Estimated by a model fitted to DFT

Task: estimate the ML-predicted r2SCAN+rVV10 result for the cubic LaZn(110)/CrB-type NiB(010) interface.
Answer: work of separation (WoS) 2.86 J m-2

Q: What does ML-predicted r2SCAN+rVV10 give for the tetragonal PdS(101)/fluorite CaF2(110) interface?
A: The work of separation (WoS) is 0.5 J m-2.

Task: estimate the ML-predicted r2SCAN+rVV10 result for the AuCu3-type TmIn3(110)/α-Ti3SiC2(10-12) interface.
Answer: work of separation (WoS) 2.4 J m-2

Task: estimate the ML-predicted r2SCAN+rVV10 result for the bcc Na(100)/A15 Nb3Au(100) interface.
Answer: work of separation (WoS) 1.43 J m-2

Task: estimate the ML-predicted r2SCAN+rVV10 result for the hexagonal Hf(0001)/hexagonal PtSb(10-10) interface.
Answer: work of separation (WoS) 3.27 J m-2

Task: estimate the ML-predicted r2SCAN+rVV10 result for the hexagonal YGa2(0001)/orthorhombic TiGe2(010) interface.
Answer: work of separation (WoS) 2.46 J m-2

Q: What does ML-predicted r2SCAN+rVV10 give for the cubic ThN(100)/ZrSi2-type HfGe2(021) interface?
A: The work of separation (WoS) is 1.94 J m-2.

Q: What does ML-predicted r2SCAN+rVV10 give for the rhombohedral B13C2(01-12)/chalcopyrite MgGeP2(100) interface (remark: this method failed a lab check: work of separation)?
A: The work of separation (WoS) is 2.51 J m-2.

Q: What does ML-predicted r2SCAN+rVV10 give for P21/m Zn3Mo2O9(10-2) on Cmcm CaSO4(010)?
A: The work of separation (WoS) is 0.47 J m-2.

Q: What does ML-predicted r2SCAN+rVV10 give for the rhombohedral B13C2(0001)/cubic ZrIr3(111) interface?
A: The work of separation (WoS) is 5.86 J m-2.

Task: estimate the ML-predicted r2SCAN+rVV10 result for the NaTaO3(010)/Mg(0001) interface (remark: this method failed a lab check: a work of adhesion's change between two substrates).
Answer: interfacial cleavage energy 0.65 J m-2

Q: What does ML-predicted r2SCAN+rVV10 give for the hexagonal ScB2(10-11)/orthorhombic Co2Si(001) interface?
A: The work of separation (WoS) is 3.64 J m-2.

Q: What does ML-predicted r2SCAN+rVV10 give for the orthorhombic TiGe2(010)/cubic CdSe(111)A interface (remark: this method failed a lab check: work of separation)?
A: The work of separation (WoS) is 1.1 J m-2.

Task: estimate the ML-predicted r2SCAN+rVV10 result for the CaCu5-type ThIr5(0001)/cubic Si(100) interface (remark: this method failed a lab check: work of separation).
Answer: work of separation (WoS) 5.18 J m-2

Q: What does ML-predicted r2SCAN+rVV10 give for the hexagonal Pt2B(0001)/tetragonal MoSi2(110) interface?
A: The work of separation (WoS) is 3.93 J m-2.

Task: estimate the ML-predicted r2SCAN+rVV10 result for Fd-3m LaRh2(110) on F-43m ZnSe(110) (remark: this method failed a lab check: work of separation).
Answer: work of separation (WoS) 1.71 J m-2